According to ML-r²SCAN+rVV10, quasi-harmonic to first order, cubic Sn3N (space group Pm-3m, cubic) has an average linear CTE at 300 K (r2SCAN) of 19.3 ×10⁻⁶ K⁻¹.

At the ML-r²SCAN, quasi-harmonic to first order level, cubic TiCo4Sn (space group F-43m, cubic) shows an average linear CTE at 300 K (r2SCAN) of 12.6 ×10⁻⁶ K⁻¹.

At the ML-r²SCAN, quasi-harmonic to first order level, Ir8Si (space group I4/mmm) shows an average linear CTE at 300 K (r2SCAN) of 7.2 ×10⁻⁶ K⁻¹.

According to ML-r²SCAN, quasi-harmonic to first order, orthorhombic Ni3BiP5O15 (space group Cmmm, orthorhombic) has an average linear CTE at 300 K (r2SCAN) of 6.8 ×10⁻⁶ K⁻¹.

According to ML-r²SCAN, quasi-harmonic to first order, BaHf7IrO16 (space group P1) has an average linear CTE at 300 K (r2SCAN) of 6.5 ×10⁻⁶ K⁻¹.

According to ML-r2SCAN, triclinic Ba5BeGeP6 (space group P1, triclinic) has an average linear thermal expansivity at T = 300 K of 13.7 ×10⁻⁶ K⁻¹.

According to ML-r2SCAN, hexagonal PdZn3 (space group P-6m2, hexagonal) has an average linear thermal expansivity at T = 300 K of 18.6 ×10⁻⁶ K⁻¹.

At the ML-r²SCAN, quasi-harmonic to first order level, Na3Cd4 (space group Immm) shows an average linear CTE at 300 K (r2SCAN) of 32.3 ×10⁻⁶ K⁻¹.